{"formula": "AgLaO2", "sg": "Pna21", "xc": "ML-r2SCAN", "hydrostatic piezoelectric strain coefficient (magnitude) [pC/N]": 5.7}
{"formula": "F12K2Rh3Tl", "sg": "R-3m", "xc": "ML-r2SCAN shifted to the HSE06 gap", "refractive index at 589 nm (E ⊥ c)": 1.8}